Formula, Method, Remark, E_c − E_F at the interface [eV]
1L-SnSe contacted by Ag (111), ML-r2SCAN+rVV10 with HSE06 band edges, this method failed a lab check, 0.69
1L-ZrS2 contacted by 1T-TaS2, ML-r2SCAN+rVV10 with HSE06 band edges, this method failed a lab check, 0.35
1L-WSi2N4 contacted by Re (0001), ML-r2SCAN+rVV10 with HSE06 band edges, this method failed a lab check, 0.88
1L-MoSi2N4 contacted by CuZn (110), ML-r2SCAN+rVV10 with HSE06 band edges, this method failed a lab check, 0.86
1L-InSe contacted by Pt (110), ML-r2SCAN+rVV10 with HSE06 band edges, this method failed a lab check, 0.59
monolayer antimonene on Co(10-10), ML-r2SCAN+rVV10 with HSE06 band edges, this method failed a lab check, 0.90
1L-h-BN contacted by Ag (111), ML-r2SCAN+rVV10 with HSE06 band edges, this method failed a lab check, 2.67
1L-Sb2Te3 contacted by Sc (10-10), ML-r2SCAN+rVV10 with HSE06 band edges, this method failed a lab check, 0.00
monolayer MoSSe (S side down) on AuAl2(111), ML-r2SCAN+rVV10 with HSE06 band edges, this method failed a lab check, 0.38
1L-PbI2 contacted by Pd (100), ML-r2SCAN+rVV10 with HSE06 band edges, this method failed a lab check, 1.00
1L-SnS2 contacted by HfN (100), ML-r2SCAN+rVV10 with HSE06 band edges, this method failed a lab check, 0.20
1L-SnS contacted by TiN (100), ML-r2SCAN+rVV10 with HSE06 band edges, this method failed a lab check, 0.27
1L-ZrS3 contacted by TaS2, ML-r2SCAN+rVV10 with HSE06 band edges, this method failed a lab check, 1.38
monolayer GaSe on Td-WTe2, ML-r2SCAN+rVV10 with HSE06 band edges, this method failed a lab check, 1.26
monolayer MoTe2 on MoSi2(110), ML-r2SCAN+rVV10 with HSE06 band edges, this method failed a lab check, 0.51
monolayer TiS3 on NbC(100), ML-r2SCAN+rVV10 with HSE06 band edges, this method failed a lab check, 0.11
1L-SnSe2 contacted by Mo (110), ML-r2SCAN+rVV10 with HSE06 band edges, this method failed a lab check, 0.49
1L-h-BN contacted by Bi (01-12), ML-r2SCAN+rVV10 with HSE06 band edges, this method failed a lab check, 2.90
1L-BiOI contacted by Pt (100), ML-r2SCAN+rVV10 with HSE06 band edges, this method failed a lab check, -0.25
1L-ZrNCl contacted by VSe2, ML-r2SCAN+rVV10 with HSE06 band edges, this method failed a lab check, 0.60
1L-ZrNCl contacted by Sb (0001), ML-r2SCAN+rVV10 with HSE06 band edges, this method failed a lab check, 0.22
monolayer GaSe on Sn(100), ML-r2SCAN+rVV10 with HSE06 band edges, this method failed a lab check, 0.86
monolayer GaS on Co(0001), ML-r2SCAN+rVV10 with HSE06 band edges, this method failed a lab check, 0.64
1L-WSSe (S side down) contacted by V (110), ML-r2SCAN+rVV10 with HSE06 band edges, this method failed a lab check, 0.73